# Machine-learning estimates for possibly hypothetical materials (not calculations)

When 1L-WSSe (Se side down) on an Ag(110) electrode is calculated with ML-r²SCAN+rVV10, the W$_{ad}$ (unrelaxed) is 0.67 J/m2.
We ran ML-r²SCAN+rVV10 on 1L-α-In$_2$Se$_3$ (tetrahedral In down) on a Ti(0001) electrode and found that its W$_{ad}$ (unrelaxed) is 6.12 J/m2.
We ran ML-r²SCAN+rVV10 on monolayer HfSe2 on Ru(0001) and found that its W$_{ad}$ (unrelaxed) is 1.37 J/m2.
We ran ML-r²SCAN+rVV10 on monolayer WSSe (Se side down) on Ti3C2Cl2 and found that its W$_{ad}$ (unrelaxed) is 0.29 J/m2.
When 1L-WS$_2$ on a Mg(0001) electrode is calculated with ML-r²SCAN+rVV10, the W$_{ad}$ (unrelaxed) is 0.46 J/m2.
We ran ML-r²SCAN+rVV10 on 1L-GaTe on a CoSi$_2$(111) electrode and found that its W$_{ad}$ (unrelaxed) is 0.33 J/m2.
We ran ML-r²SCAN+rVV10 on 1L-GaS on a Tl(0001) electrode and found that its W$_{ad}$ (unrelaxed) is 0.32 J/m2.
We ran ML-r²SCAN+rVV10 on 1L-α-In$_2$Se$_3$ (tetrahedral In down) on a NiSi$_2$(111) electrode and found that its W$_{ad}$ (unrelaxed) is 0.29 J/m2.
When 1L-MoTe$_2$ on a PtTe$_2$ electrode is calculated with ML-r²SCAN+rVV10, the W$_{ad}$ (unrelaxed) is 0.28 J/m2.
We ran ML-r²SCAN+rVV10 on 1L-WSe$_2$ on a TiN(100) electrode and found that its W$_{ad}$ (unrelaxed) is 0.64 J/m2.
We ran ML-r²SCAN+rVV10 on 1L-WSi$_2$N$_4$ on a VTe$_2$ electrode and found that its W$_{ad}$ (unrelaxed) is 0.29 J/m2.
We ran ML-r²SCAN+rVV10 on 1L-SnSe$_2$ on a ZrSiTe electrode and found that its W$_{ad}$ (unrelaxed) is 0.26 J/m2.
When 1L-BiOI on a Ga(010) electrode is calculated with ML-r²SCAN+rVV10, the W$_{ad}$ (unrelaxed) is 0.26 J/m2.
When 1L-ZrSe$_2$ on an Ir(111) electrode is calculated with ML-r²SCAN+rVV10, the W$_{ad}$ (unrelaxed) is 1.40 J/m2.
We ran ML-r²SCAN+rVV10 on monolayer MoTe2 on Ni(100) and found that its W$_{ad}$ (unrelaxed) is 1.54 J/m2.
When 1L-ZrS$_2$ on a Ga(010) electrode is calculated with ML-r²SCAN+rVV10, the W$_{ad}$ (unrelaxed) is 0.86 J/m2.
When 1L-Sb$_2$Te$_3$ on a PdBi$_2$ electrode is calculated with ML-r²SCAN+rVV10, the W$_{ad}$ (unrelaxed) is 0.37 J/m2.
We ran ML-r²SCAN+rVV10 on 1L-antimonene on an Ir(100) electrode and found that its W$_{ad}$ (unrelaxed) is 2.55 J/m2.
We ran ML-r²SCAN+rVV10 on 1L-BiOBr on a Cu(110) electrode and found that its W$_{ad}$ (unrelaxed) is 0.55 J/m2.
We ran ML-r²SCAN+rVV10 on monolayer MoSSe (Se side down) on In(101) and found that its W$_{ad}$ (unrelaxed) is 0.44 J/m2.
We ran ML-r²SCAN+rVV10 on monolayer WSSe (Se side down) on PdTe2 and found that its W$_{ad}$ (unrelaxed) is 0.29 J/m2.
When monolayer GeS on Ru(10-11) is calculated with ML-r²SCAN+rVV10, the W$_{ad}$ (unrelaxed) is 3.54 J/m2.
We ran ML-r²SCAN+rVV10 on 1L-arsenene on a V(110) electrode and found that its W$_{ad}$ (unrelaxed) is 2.90 J/m2.